Estimates for ideal, clean interfaces

| crystal | theory | remark | W_sep [J/m²] |
|---|---|---|---|
| orthorhombic calcium hydride (011) grown on orthorhombic BaB2Se6(001) | estimated r²SCAN+rVV10 | - | 0.42 |
| Rh(111) on TeO2(101) (paratellurite structure) | estimated r²SCAN+rVV10 | this method failed a lab check: a work of adhesion's change between two substrates | 1.17 |
| orthorhombic palladium monogermanide (111) grown on trigonal hafnium ditelluride (0001) | estimated r²SCAN+rVV10 | - | 0.9 |
| hexagonal yttrium disilicide (10-11) grown on cubic vanadium(110) | estimated r²SCAN+rVV10 | - | 3.6 |
| hexagonal AlTi4N3(0001) grown on hafnium oxide (010) [Pbca] | estimated r²SCAN+rVV10 | this method failed a lab check: work of separation | 3.3 |
| C2/c Y2MoO6(100) on I-42m Cu2ZnGeSe4(001) | estimated r²SCAN+rVV10 | - | 0.58 |
| tetragonal lanthanum copper oxysulfide (101) grown on orthorhombic barium chloride (001) | estimated r²SCAN+rVV10 | - | 0.64 |
| cubic scandium monoselenide (100) grown on cubic titanium nitride (100) | estimated r²SCAN+rVV10 | - | 0.79 |
| Fm-3m Ag(100) on I41/amd Sn(100) | estimated r²SCAN+rVV10 | - | 1.6 |
| cubic copper(111) grown on cubic silver(110) | estimated r²SCAN+rVV10 | - | 2.4 |
| P4/mmm TiAl(001) on Pm-3m PrB6(111) | estimated r²SCAN+rVV10 | - | 3.5 |
| hexagonal Ti2GaN(0001) grown on orthorhombic titanium monosilicide (110) | estimated r²SCAN+rVV10 | - | 3.91 |
| P63/mmc Zr2InN(0001) on R-3m KLaO2(10-14) | estimated r²SCAN+rVV10 | this method failed a lab check: work of separation | 0.77 |
| cubic palladium diantimonide (110) grown on cubic SrPd2(110) | estimated r²SCAN+rVV10 | - | 2.25 |
| P-3m1 ZrS2(0001) on Fd-3m Ca2Ta2O7(100) | estimated r²SCAN+rVV10 | - | 0.46 |
| cubic TiRe(100) grown on cubic thallium chloride (110) | estimated r²SCAN+rVV10 | this method failed a lab check: work of separation | 1.3 |
| tetragonal Cu2CdSnTe4(001) grown on tetragonal calcium hydride bromide (001) | estimated r²SCAN+rVV10 | - | 0.17 |
| P6222 NbGe2(10-10) on P2/c ZnWO4(010) | estimated r²SCAN+rVV10 | this method failed a lab check: work of separation | 1.36 |
| Pm-3m NdHg(100) on Pm-3m ScPd3(100) | estimated r²SCAN+rVV10 | - | 3.42 |
| hexagonal dysprosium(10-10) grown on cubic NdCd(111) | estimated r²SCAN+rVV10 | - | 2.15 |
| P63/mmc Hf2S(10-10) on Fm-3m Ni(110) | estimated r²SCAN+rVV10 | - | 4.06 |
| hexagonal Ta4AlC3(0001) grown on cubic vanadium(110) | estimated r²SCAN+rVV10 | - | 5.47 |
| orthorhombic scandium monogermanide (001) grown on trigonal zirconium diselenide (0001) | estimated r²SCAN+rVV10 | this method failed a lab check: work of separation | 0.79 |
| hexagonal molybdenum monocarbide (10-10) grown on orthorhombic scandium digermanide (021) | estimated r²SCAN+rVV10 | - | 2.78 |
| Im-3m V(100) on Pnma CoB(001) | estimated r²SCAN+rVV10 | - | 5.38 |
| cubic barium sulfide (100) grown on trigonal MgO2H2(0001) | estimated r²SCAN+rVV10 | - | 0.5 |
| hexagonal CoSn(10-10) grown on cubic magnesium ditelluride (100) | estimated r²SCAN+rVV10 | this method failed a lab check: work of separation | 1.24 |
| tetragonal tin monoxide (001) grown on rhombohedral lanthanum aluminate (01-12) | estimated r²SCAN+rVV10 | - | 0.56 |
| Cmcm VB(010) on R-3m AgInO2(01-12) | estimated r²SCAN+rVV10 | this method failed a lab check: work of separation | 2.73 |
| Pm-3m ZrRh3(111) on Pm-3m HoRh(110) | estimated r²SCAN+rVV10 | - | 3.58 |
| rhombohedral Ti8C5(01-15) grown on orthorhombic barium zinc fluoride (010) | estimated r²SCAN+rVV10 | this method failed a lab check: work of separation | 0.94 |
| cubic TiRe(110) grown on tetragonal NbPd3(001) | estimated r²SCAN+rVV10 | - | 5.24 |